These calculated values have been blurred a little, so none is exact.

Estimated valence-band edge of SnS$_{2}$ above that of GeBi$_{2}$Te$_{4}$ for a bilayer with GeBi$_{2}$Te$_{4}$ on top of SnS$_{2}$ (remark: this method failed a lab check: barrier for holes) (approximate r²SCAN+rVV10 with HSE06 band edges): -1.6 eV.
The energy difference, interstitial in the Ge interior minus principal interface site for Br as an interstitial at the interface of GaAs on Ge(001) (1.55×10¹⁴ per cm²) (remark: another sort of site lies lower), according to approximate r²SCAN, is about 0.0 eV.
The value we adopt for the approximate HSE (0/-1) CTL above the VBM of a substitutional Be atom paired with a substitutional Mg atom in cubic carbon (C) (Fd$\bar{3}$m) is about 1.94 eV.
Estimated E$_{m}$ in the (0 0 1) plane for $\mathrm{Sb_{i}}$ diffusion in hexagonal lanthanum sesquioxide (1- charge state) (approximate r²SCAN): about 0.5 eV.
The value we adopt for the approximate r²SCAN+rVV10 with HSE06 band edges valence-band edge of Si$_{2}$N$_{2}$O above that of RbAgO of a Si$_{2}$N$_{2}$O (100)/RbAgO (101) heterostructure is about -3.00 eV.
Next is the gallium impurity occupying silicon site 1 in plane 2, surrounded by 4 Si, at an amorphous Ti$_{0.33}$Si$_{0.67}$ contact on silicon (sample 1), where approximate r²SCAN (VASP, relaxed) puts the segregation energy with respect to a bulk site at -0.8 eV.
For In0.1875Ga0.8125As0.5625P0.4375/GaAs on GaAs(001), approximate HSE06 + SOC gives the conduction-band edge of GaAs above that of In$_{0.1875}$Ga$_{0.8125}$As$_{0.5625}$P$_{0.4375}$ as -0.4 eV.
Approximate HSE highest saddle-point energy for solute jumps for the Ca–vacancy pair moving on the Al sublattice in corundum aluminum(III) oxide (4- charge state) (remark: 2 of the search's elastic bands or relaxations gave no result, which could hide a lower path; The guest and the vacancy have formal charges of one sign, so they may repel, and be kept together only by the definition): about 2.4 eV.
What does approximate HSE06 + SOC give for the electron barrier height shift of the Al impurity with 2 titanium and 6 silicon neighbours in a cavity of the amorphous Ti$_{0.50}$Si$_{0.50}$ overlayer contacting the Si substrate (site 1 of wide sample 3)? -0.1 eV.
Q: What is the approximate r²SCAN E(d = 4.19 Å) − E(nearest pair) for q = 0 (lowest found) for a F atom occupying an O lattice site paired with a N atom occupying an O lattice site in tetragonal hafnium(IV) silicate (HfSiO$_{4}$) (I4$_{1}$/amd)? A: 0.31 eV.
Approximate r²SCAN+rVV10 with HSE06 band edges puts the valence-band edge of Mo$_{0.25}$W$_{0.75}$S$_{2}$ above that of BiOCl for BiOCl on Mo0.25W0.75S2 (remark: this method failed a lab check: barrier for holes) at about 2.2 eV.
For Mg on Ga's site next to Zn on Ga's site in zinc-blende GaP (F-43m), the approximate r²SCAN E(d = 5.45 Å) − E(nearest pair) for q = -2 (lowest found) is -0.3 eV.
